Estimates for ideal, clean interfaces

Compound	Method	Remark	Work of separation [J m-2]
YMg(111) deposited on SrSi6N8(010)	ML-predicted r2SCAN+rVV10	this method failed a lab check: work of separation	2.3
KF(100) deposited on Rb2HgO2(001)	ML-predicted r2SCAN+rVV10	-	0.2